Machine-learning estimates (not simulated directly)

ML-HSE06+SOC run on In0.0625Ga0.9375As0.0625P0.9375/AlGaAs (Al content 81.25%), pseudomorphic on In0.25Al0.75As(001) (remark: this method failed a lab check) finished: Ev(In0.0625Ga0.9375As0.0625P0.9375) - Ev(Al0.8125Ga0.1875As) = 0.24 eV
ML-r²SCAN run on Ta2Ac5O12 in C2/m finished: hole effective mass = 9.1 m_0